{"formula": "TaO2F", "sg": "R3", "xc": "ML-DD-RSH-CAM with spin-orbit coupling", "estimated band gap [eV]": 6.56}
{"formula": "Ge2Po2Te3", "sg": "R-3m", "xc": "ML-HSE06 hybrid DFT", "estimated band gap [eV]": 0.15}
{"formula": "Ba7Al(HoO3)6", "sg": "R-3", "xc": "ML-HSE06 hybrid DFT", "remark": "4f levels left out", "estimated band gap [eV]": 0.00}
{"formula": "TiNb2Te4", "sg": "C2/m", "xc": "ML-HSE06 hybrid DFT", "estimated band gap [eV]": 0.00}
{"formula": "Rb3HgPO4", "sg": "P2", "xc": "ML-HSEsol", "estimated band gap [eV]": 3.18}
{"formula": "KAgPuSe3", "sg": "Cmcm", "xc": "ML-HSE06 hybrid DFT", "estimated band gap [eV]": 0.85}
{"formula": "PdHfTe2", "sg": "P3m1", "xc": "ML-HSE06 with spin-orbit coupling", "estimated band gap [eV]": 0.27}
{"formula": "Li3YMn2Zr2N6", "sg": "P3m1", "xc": "ML-HSE06 hybrid DFT", "estimated band gap [eV]": 1.51}